a-HfO₂–CdW interface by ML-DFT-r2SCAN (remark: a learned potential made the glass; this method failed a lab check) => effective work function 3.81 eV
a-HfO₂–WNb interface by ML-DFT-r2SCAN (remark: a learned potential made the glass; this method failed a lab check) => effective work function 3.77 eV
Ir3Sc on amorphous HfSiO4 by ML-DFT-r2SCAN (remark: a learned potential made the glass; this method failed a lab check) => effective work function 4.31 eV
crystalline Sr on amorphous HfSiO4 with 2 O/nm² between them by ML-DFT-r2SCAN (remark: a learned potential made the glass; this method failed a lab check) => effective work function 3.65 eV
a-HfO₂–Ca₃Nb interface, interfacial oxygen 7 nm⁻² by ML-DFT-r2SCAN (remark: a learned potential made the glass; this method failed a lab check) => effective work function 3.28 eV
a-Al₂O₃–Re₃Hf interface by ML-DFT-r2SCAN (remark: a learned potential made the glass; this method failed a lab check) => effective work function 3.88 eV
a-HfO₂–crystalline Nb₃YC₄ interface by ML-DFT-r2SCAN (remark: a learned potential made the glass; this method failed a lab check) => effective work function 3.93 eV
a-HfO₂–Sr₃Mg interface by ML-DFT-r2SCAN (remark: a learned potential made the glass; this method failed a lab check) => effective work function 3.22 eV
a-SiO₂–crystalline TiTa interface by ML-DFT-r2SCAN (remark: a learned potential made the glass; this method failed a lab check) => effective work function 3.89 eV
CoV on amorphous Al2O3 by ML-DFT-r2SCAN (remark: a learned potential made the glass; this method failed a lab check) => effective work function 4.04 eV
a-HfO₂–largely disordered N₃Ru interface, interfacial oxygen 7 nm⁻² by ML-DFT-r2SCAN (remark: a learned potential made the glass; this method failed a lab check) => effective work function 5.30 eV
a-Al₂O₃–crystalline HfWN₂ interface, interfacial oxygen 7 nm⁻² by ML-DFT-r2SCAN (remark: a learned potential made the glass; this method failed a lab check) => effective work function 5.10 eV